Estimates from a network trained on simulations for known or invented materials.

We ran ML-HSE06 on Ba6Bi2PN (#14) and found that its electronic permittivity is 9. When Nb2PIO7 (#7) is calculated with ML-HSE06, the electronic permittivity is 4.5. When Cs3La(AsO4)2 (#164) is calculated with ML-HSE06, the electronic permittivity is 2.8. We ran ML-r2SCAN on Li4Cu2SbP (#31) and found that its electronic permittivity is 10. When Ac2S2Se (#164) is calculated with ML-HSE06, the electronic permittivity is 5.4. When BONH2 (C2/c) is calculated with ML-HSE06, the electronic permittivity is 2.7. We ran ML-HSE06, on the structure from r²SCAN+U on Bi2InCrO6 (#14) and found that its electronic permittivity is 6.0. We ran ML-r2SCAN on CdZn4Te4S (#44) and found that its electronic permittivity by r2SCAN is 7.4. We ran ML-HSE06 on Na2Zn2Be2Si3O11 (#74) and found that its electronic permittivity is 2.6. When ordered Si0.75Sn0.25O2 (#13) is calculated with ML-r2SCAN, the electronic permittivity is 2.8. When calcium orthovanadate (#15) is calculated with ML-HSE06, the electronic permittivity is 3.4. When ScTiNbO6 (#102) is calculated with ML-HSE06, the electronic permittivity is 5.2.